Neural-network predictions for possibly hypothetical materials.

ML-r2SCAN+U shifted to the HSE06 gap run on Rb7Ta2Re7Mo8O55 (#9) finished: zero-frequency electronic refractive index = 2.1
ML-r2SCAN+rVV10 shifted to the HSE06 gap run on C17H14ClAsO (#12) finished: zero-frequency electronic refractive index = 1.8
ML-r2SCAN shifted to the HSE06 gap run on Rb6CuF8 (#139) finished: zero-frequency electronic refractive index = 1.40
ML-r2SCAN+U shifted to the HSE06 gap run on Ba2Pt(PO4)2 (#14) finished: zero-frequency electronic refractive index = 1.7
ML-r2SCAN shifted to the HSE06 gap run on La2Si2O7 (P1) finished: zero-frequency electronic refractive index = 1.8
ML-r2SCAN shifted to the HSE06 gap run on MgSc2Te2Se2 (#5) finished: zero-frequency electronic refractive index = 2.8
ML-r2SCAN shifted to the HSE06 gap run on Mg8Hg3RhS12 (#1) finished: zero-frequency electronic refractive index = 2.2
ML-r2SCAN+rVV10 shifted to the HSE06 gap run on C22H28F6O2Ga2 (#2) finished: zero-frequency electronic refractive index = 1.7